Estimated by a model fitted to DFT

When Pm-3m Ni3Si(100) on P-62m Pd2Ge(10-10) is calculated with estimated r²SCAN+rVV10, the work of interfacial separation is 4.07 J/m2. When Pt3Si(10-1)/CoSi2(111) is calculated with estimated r²SCAN+rVV10, the work of interfacial separation is 3.11 J/m2. We ran estimated r²SCAN+rVV10 on Pa-3 PdAs2(100) on F-43m InAs(100) (remark: this method failed a lab check: work of separation) and found that its work of interfacial separation is 1.36 J/m2. We ran estimated r²SCAN+rVV10 on BaTe3(100)/GeSe(100) and found that its work of interfacial separation is 0.24 J/m2. When Fm-3m SrCl2(110) on P-3m1 SrMg2N2(10-11) is calculated with estimated r²SCAN+rVV10, the work of interfacial separation is 0.4 J/m2. When Fm-3m Ir2P(110) on R-3m Y2C(0001) is calculated with estimated r²SCAN+rVV10, the work of interfacial separation is 3.68 J/m2. When La(111) on a Mg-terminated aluminium diboride-structured MgB2(0001) substrate is calculated with estimated r²SCAN+rVV10 (remark: this method has passed no lab check, and failed one on pairs that react), the work of separation (WoS) is 1.8 J/m2. We ran estimated r²SCAN+rVV10 on Cr(110) on RuO2(101) (rutile structure) (remark: this method has passed no lab check, and failed one on pairs that react) and found that its work of separation (WoS) is 4.46 J/m2. We ran estimated r²SCAN+rVV10 on In(101)/TiN(100) and found that its work of interfacial separation is 1.04 J/m2. We ran estimated r²SCAN+rVV10 on Rh(001) on a γ-LiAlO2-structured LiAlO2(100) substrate (remark: this method failed a lab check: a work of adhesion's change between two substrates) and found that its work of separation (WoS) is 0.94 J/m2. When MoC(10-10)/CuAl(001) is calculated with estimated r²SCAN+rVV10, the work of interfacial separation is 3.71 J/m2. When Sc2C(01-11)/HgCdO2(100) is calculated with estimated r²SCAN+rVV10 (remark: this method failed a lab check: work of separation), the work of interfacial separation is 5.9 J/m2. When Nb2AlC(0001)/IrO2(110) is calculated with estimated r²SCAN+rVV10, the work of interfacial separation is 5.07 J/m2. We ran estimated r²SCAN+rVV10 on Ti2C(100)/Ca2PI(10-14) (remark: this method failed a lab check: work of separation) and found that its work of interfacial separation is 1.03 J/m2. We ran estimated r²SCAN+rVV10 on MoP(0001)/Y5Ge3(0001) and found that its work of interfacial separation is 3.49 J/m2. When Ru(0001) on Mo-ended MoB2(0001) (rhombohedral MoB2 structure) is calculated with estimated r²SCAN+rVV10 (remark: this method has passed no lab check, and failed one on pairs that react), the work of separation (WoS) is 5.48 J/m2. We ran estimated r²SCAN+rVV10 on Fm-3m DyH2(111) on P42/mnm MoO2(101) and found that its work of interfacial separation is 2.6 J/m2. When Nb(110)/K2PtCl6(100) is calculated with estimated r²SCAN+rVV10 (remark: this method failed a lab check: work of separation), the work of interfacial separation is 0.83 J/m2. When Pd(111) on a GeO2(100) (rutile type) substrate is calculated with estimated r²SCAN+rVV10 (remark: this method failed a lab check: a work of adhesion's change between two substrates), the work of separation (WoS) is 0.73 J/m2. When MoP2(010)/WSi2(001) is calculated with estimated r²SCAN+rVV10, the work of interfacial separation is 2.23 J/m2. When RuTe2(110)/NaO(10-10) is calculated with estimated r²SCAN+rVV10, the work of interfacial separation is 1.1 J/m2. We ran estimated r²SCAN+rVV10 on Ti2GaN(0001)/trigonal SiO2(10-10) (remark: this method failed a lab check: work of separation) and found that its work of interfacial separation is 3.83 J/m2. When Na(110) on a B-terminated rhenium diboride-structured ReB2(0001) substrate is calculated with estimated r²SCAN+rVV10 (remark: this method has passed no lab check, and failed one on pairs that react), the work of separation (WoS) is 1.52 J/m2. We ran estimated r²SCAN+rVV10 on hexagonal MoTe2(0001)/BiPO4(10-10) and found that its work of interfacial separation is 0.13 J/m2. When Bi(01-12)/ZrSiO4(110) is calculated with estimated r²SCAN+rVV10 (remark: this method failed a lab check: work of separation), the work of interfacial separation is 0.3 J/m2. We ran estimated r²SCAN+rVV10 on In(101) on MgGa2O4(001) (spinel structure) (remark: this method failed a lab check: a work of adhesion's change between two substrates) and found that its work of separation (WoS) is 0.48 J/m2. When SnS(100)/Dy2O2Te(101) is calculated with estimated r²SCAN+rVV10, the work of interfacial separation is 0.54 J/m2. When P4/mmm CuAu(101) on Pnma Ca2Ge(100) is calculated with estimated r²SCAN+rVV10 (remark: this method failed a lab check: work of separation), the work of interfacial separation is 1.58 J/m2. We ran estimated r²SCAN+rVV10 on VN(100)/TaB(010) and found that its work of interfacial separation is 3.5 J/m2. When Ba3SnO(110)/NdGaO3(100) is calculated with estimated r²SCAN+rVV10 (remark: this method failed a lab check: work of separation), the work of interfacial separation is 1.07 J/m2. When Cmcm Nb2B3(010) on P42/mnm IrO2(100) is calculated with estimated r²SCAN+rVV10, the work of interfacial separation is 5.02 J/m2. When Au(001) on a CrB-structured TaB(111) substrate is calculated with estimated r²SCAN+rVV10 (remark: this method has passed no lab check, and failed one on pairs that react), the work of separation (WoS) is 3.3 J/m2.